Rough figures, taken from calculations and perturbed at random

approximate HSE06 run on α-quartz SiO2, Hf in place of one Si atom beside Ge in place of one Si atom finished: pair binding energy (Ge_Si(0) + Hf_Si(0) → Ge_Si–Hf_Si(0)) = -0.3 eV
approximate HSE06 run on SiGe, ordered as zinc blende (the real alloy is random), Sb atom occupying a Si site beside substitutional P on the Ge sublattice finished: binding energy (positive if they attract) (P_Ge(+1) + Sb_Si(+1) + 2 e⁻ → P_Ge–Sb_Si(0)) = 0.68 eV
approximate HSE06 run on alpha-Al2O3, complex of a single C atom replacing O and the C-on-Al substitution at nearest-neighbour separation (remark: C_Al–C_O(+5) may not be converged; the host may rearrange around C_Al–C_O(+5); C_O(+4) may not be converged; a level of C_Al–C_O may be missing) finished: charge-conserving binding energy for C_Al(+1) + C_O(+4) → C_Al–C_O(+5) = 2.82 eV
approximate HSE06 run on zinc-blende GaAs (F-43m), substitutional As on the Ga site next to a single H interstitial finished: binding energy (positive if they attract) (Fermi level at mid-gap) = 0.97 eV
approximate HSE06 run on monoclinic HfO2 (P21/c), 1NN complex of C on the O sublattice with C at a site normally held by O (remark: C_O–C_O(+4) has rearranged away from the named sites; a level of C_O–C_O may be missing) finished: binding energy (positive if they attract) (C_O(+1) + C_O(+3) → C_O–C_O(+4)) = 4.55 eV
approximate HSE06 run on wurtzite GaN, nearest-neighbour pair of the C_N substitutional defect and Ge substituting for Ga finished: binding energy (positive if they attract) (C_N(-1) + Ge_Ga(+1) → C_N–Ge_Ga(0)) = 0.65 eV
approximate HSE06 run on HfZrO4 (Pc), single La atom replacing Zr in the first coordination shell of La on the Hf sublattice, an ordered alloy finished: binding energy (positive if they attract) (Fermi level at the conduction band's bottom) = -0.05 eV
approximate HSE06 run on hexagonal La2O3, N atom occupying an O site beside Hf replacing a La atom (remark: the host may rearrange around Hf_La–N_O(+6); Hf_La–N_O(+6) may not be converged; the host may rearrange around N_O(+5); N_O(+5) may not be converged) finished: energy released by the reaction Hf_La(+1) + N_O(+5) → Hf_La–N_O(+6) = 0.51 eV
approximate HSE06 run on InGaZnO4 (P2/m), 1NN complex of the Hf_In substitutional defect with Sn occupying one In site, an ordered alloy finished: binding energy (positive if they attract) (Hf_In(+1) + Sn_In(+1) → Hf_In–Sn_In(+2)) = -0.86 eV
approximate HSE06 run on 4H-SiC, B_Si substitution next to a C_i interstitial finished: complex binding energy for total charge 0 = 3.68 eV
approximate HSE06 run on diamond cubic Si, complex of the Au-on-Si substitution and the O interstitial at nearest-neighbour separation finished: pair binding energy at total charge -1 = 0.48 eV
approximate HSE06 run on cuprite Cu2O, nearest-neighbour pair of an interstitial H atom and the H_i defect finished: binding energy, neutral complex from neutral partners = 1.13 eV